Surrogate-model predictions

Pm-3m YPt3(100) on Fm-3m Ac(100) was studied in ML-predicted r²SCAN+rVV10, where its ideal work of separation (W_sep) equals 4.14 J/m². Within ML-predicted r²SCAN+rVV10, a film of rutile-type IrO₂ (110) on orthorhombic Ta₅B₆ (010) is found to have an ideal work of separation (W_sep) of 3.96 J/m². P21/c Co2Al9(001) on P63/mmc NiAs(10-10) was studied in ML-predicted r²SCAN+rVV10, where its ideal work of separation (W_sep) equals 2.09 J/m². a film of face-centered cubic Al (110) on fcc Cu (100) was studied in ML-predicted r²SCAN+rVV10, where its ideal work of separation (W_sep) equals 2.65 J/m².